According to ML-DFT-r2SCAN, the (001) surface of Ba6CuN2 (C2/m) has a surface energy of 0.22 J m⁻².

At the ML-DFT-r2SCAN level, the (3-1-21) surface of Rh12Pt2As7 (R-3) shows a surface energy of 1.54 J m⁻².